Properties predicted by machine learning.

NiSi contact on GaAs(110) by ML-r2SCAN -> energy per unit interface area 1.3 J/m²